Estimated by a model fitted to DFT

The complex formed by a substitutional Ta impurity at the Si site and a substitutional F impurity at the Si site in zinc-blende SiGe (modeled as an ordered alloy) was studied in estimated HSE (remark: shallow levels aren't counted), where its ε(+2/+1) − Ev equals 0.37 eV.
I on O's site next to Na on Ce's site in ceria (CeO2) (space group Fm-3m) was studied in ML-estimated HSE (remark: shallow levels aren't counted), where its ε(+2/0) − Ev equals 1.01 eV.
The complex formed by a substitutional Hf impurity at the B site and a substitutional Ag impurity at the B site in h-boron nitride (space group #194) was studied in surrogate HSE (remark: shallow levels aren't counted), where its ε(0/−1) − Ev equals 2.28 eV.
The complex formed by a substitutional Sb impurity at the La site and a substitutional C impurity at the O site in hexagonal lanthanum(III) oxide (space group #164) was studied in surrogate HSE (remark: shallow levels aren't counted), where its ε(+2/+1) − Ev equals 3.15 eV.
Within estimated HSE, the complex formed by a substitutional N impurity at the O site and a substitutional C impurity at the O site in magnesia (MgO) (space group #225) (remark: shallow levels aren't counted) is found to have an ε(+5/+3) − Ev of 1.01 eV.
Within ML-estimated HSE, the complex formed by a substitutional Mg impurity at the Ga site and a substitutional Al impurity at the In site in IGZO (InGaZnO4) (space group #10) (modeled as an ordered alloy) (remark: shallow levels aren't counted) is found to have an ε(+1/0) − Ev of 0.14 eV.
The complex formed by a substitutional N impurity at the O site and a substitutional Cd impurity at the Hf site in monoclinic hafnium dioxide was studied in ML-estimated HSE (remark: shallow levels aren't counted), where its ε(+4/+3) − Ev equals 0.26 eV.
Within ML-estimated HSE, Be on Si's site next to vanadium (V, which isn't a vacancy) on Si's site in 4H-SiC (space group P63mc) (remark: shallow levels aren't counted) is found to have an ε(0/−1) − Ev of 0.65 eV.
Within ML-estimated HSE, the complex formed by a substitutional Sr impurity at the Hf site and a substitutional Al impurity at the Hf site in HZO (HfZrO4) (space group #7) (modeled as an ordered alloy) (remark: shallow levels aren't counted) is found to have an ε(−1/−3) − Ev of 1.85 eV.
The complex formed by an O interstitial and a H interstitial in wurtzite aluminum nitride (space group #186) was studied in ML-estimated HSE (remark: shallow levels aren't counted), where its ε(−1/−3) − Ev equals 4.78 eV.
The complex formed by a substitutional Lu impurity at the B site and a substitutional F impurity at the As site in zinc-blende boron arsenide was studied in estimated HSE (remark: shallow levels aren't counted), where its ε(0/−1) − Ev equals 1.32 eV.
Within ML-predicted HSE, O on C's site next to Re on C's site in C (space group Fd-3m) (remark: shallow levels aren't counted) is found to have an ε(0/−1) − Ev of 3.85 eV.
Within ML-predicted HSE, the complex formed by a substitutional Sr impurity at the Si site and a substitutional P impurity at the Si site in β-silicon nitride (space group #176) (remark: shallow levels aren't counted) is found to have an ε(+1/0) − Ev of 1.1 eV.
The complex formed by a substitutional Si impurity at the Al site and a substitutional Be impurity at the Al site in sapphire (aluminium oxide) was studied in estimated HSE (remark: shallow levels aren't counted), where its ε(+2/+1) − Ev equals 0.5 eV.
Within ML-estimated HSE, the complex formed by interstitial As and a substitutional Te impurity at the As site in zinc-blende gallium(III) arsenide (remark: shallow levels aren't counted) is found to have an ε(+2/+1) − Ev of 0.33 eV.
Within estimated HSE, the complex formed by a substitutional Zn impurity at the Ge site and a substitutional Cl impurity at the O site in alpha-quartz germanium oxide (remark: shallow levels aren't counted) is found to have an ε(+1/0) − Ev of 1.37 eV.
P on O's site next to interstitial N in wurtzite ZnO (space group P63mc) was studied in surrogate HSE (remark: shallow levels aren't counted), where its ε(+2/+1) − Ev equals 1.09 eV.
Within ML-predicted HSE, the complex formed by a La antisite on the Al site and a substitutional F impurity at the O site in rhombohedral lanthanum aluminum oxide (space group #167) (remark: shallow levels aren't counted) is found to have an ε(+1/−1) − Ev of 5.19 eV.
Within surrogate HSE, the complex formed by a substitutional Ti impurity at the Zr site and a substitutional Nb impurity at the Zr site in baddeleyite (zirconium oxide) (remark: shallow levels aren't counted) is found to have an ε(+2/+1) − Ev of 0.23 eV.
The complex formed by a substitutional W impurity at the Ga site and a substitutional Se impurity at the O site in beta-gallia (space group #12) was studied in estimated HSE (remark: shallow levels aren't counted), where its ε(+3/+2) − Ev equals 1.8 eV.
The complex formed by a substitutional Ti impurity at the In site and an In antisite on the O site in cubic indium sesquioxide was studied in ML-estimated HSE (remark: shallow levels aren't counted), where its ε(+6/+4) − Ev equals 1.02 eV.
The complex formed by a substitutional C impurity at the Se site and a substitutional C impurity at the Se site in 2H-tungsten diselenide was studied in surrogate HSE (remark: shallow levels aren't counted), where its ε(0/−1) − Ev equals 0.81 eV.
Within estimated HSE, the complex formed by a substitutional Ti impurity at the Si site and a substitutional Al impurity at the Si site in disilicon dinitride oxide (Si2N2O) (space group #36) (remark: shallow levels aren't counted) is found to have an ε(−1/−2) − Ev of 5.25 eV.
Within surrogate HSE, the complex formed by a substitutional Li impurity at the Zr site and a substitutional B impurity at the Zr site in zirconium orthosilicate (ZrSiO4) (space group #141) (remark: shallow levels aren't counted) is found to have an ε(+2/+1) − Ev of 0.14 eV.
Within estimated HSE, the complex formed by a K interstitial and a substitutional Ga impurity at the O site in alpha-quartz silicon dioxide (space group #154) (remark: shallow levels aren't counted) is found to have an ε(+3/+2) − Ev of 1.37 eV.
Within ML-HSE, the complex formed by a substitutional Mg impurity at the Ga site and a substitutional Cl impurity at the Sb site in cubic gallium antimonide (remark: shallow levels aren't counted) is found to have an ε(+1/0) − Ev of 0.57 eV.
P on Mo's site next to Sr on Mo's site in 2H-MoS2 (space group P63/mmc) was studied in ML-HSE (remark: shallow levels aren't counted), where its ε(−1/−2) − Ev equals 0.84 eV.
The complex formed by a substitutional N impurity at the O site and a substitutional Mg impurity at the Ti site in tetragonal strontium titanium oxide was studied in estimated HSE (remark: shallow levels aren't counted), where its ε(+5/+3) − Ev equals 0.88 eV.
Within ML-estimated HSE, the complex formed by a Mn interstitial and a substitutional In impurity at the Sc site in cubic scandium(III) oxide (space group #206) (remark: shallow levels aren't counted) is found to have an ε(+1/0) − Ev of 3.84 eV.
Within ML-estimated HSE, the complex formed by a substitutional Ni impurity at the Cu site and a substitutional Nb impurity at the Cu site in cuprite dicopper oxide (remark: shallow levels aren't counted) is found to have an ε(+1/0) − Ev of 1.59 eV.